ML estimates (not first-principles results).

In2Hf2O7 in C2/m
functional: ML-r2SCAN
elastic constant C44: 43 GPa

NiZr4Te8 in P3m1
functional: ML-r2SCAN
spontaneous magnetization: 0.01 T

Mn2Zn4Br3Cl9 in P4mm
functional: ML-r2SCAN+U+rVV10 shifted to the HSE06 gap
refractive index for 589 nm light polarised parallel to the c-axis: 1.8

stannite-type CuZn2InSe4
functional: ML-r2SCAN
phonon free energy at 1000 K: -439 meV/atom

Li2GaV(P2O7)2 in P1
functional: ML-r2SCAN+U shifted to the HSE06 gap
predicted absorption onset energy minus bandgap: 0.88 eV

Th4Rh7Ir6 in Im-3m
functional: ML-r2SCAN
atomisation energy per atom: 6.9 eV/atom

Fr2Cu3GeF12 in P21/c
functional: ML-r2SCAN shifted to the HSE06 gap
direct-transition absorption onset at α = 1 × 10⁴ cm⁻¹: 4.9 eV

La2ZrIn2Si2N8 in C2221, cobalt substituting for silicon (CoSi), growth conditions most conducive to defect formation
functional: ML-r2SCAN with HSE06 band edges
remark: further charges may be stable
E_f(q = -1, E_F = E_VBM): 3.8 eV